Predictions of a model fitted to DFT for known or invented materials (not simulated directly):

We ran ML-r2SCAN+rVV10 with HSE06 band edges on orthorhombic BaSi2O5(100) on cubic Cs2TeCl6(110) and found that its valence offset (film less substrate) is 0.26 eV.
When the neutral point defect V_N in monoclinic LaN5Sr3W in P21/c, no. 14 (N-rich growth conditions) is calculated with ML-r2SCAN+rVV10, the formation energy is 3.08 eV.
When Sr0.5Pb0.5TiO3/KTa0.5Nb0.5O3 on Ba0.5Pb0.5SnO3(001) is calculated with an ML model of a dielectric-dependent hybrid with spin–orbit coupling (remark: this method failed a lab check), the hole barrier from the first layer into the second is 0.65 eV.
We ran ML-r2SCAN meta-GGA on Pb in Ti at 400 K and found that its free energy of segregation to grain boundaries is -0.36 eV.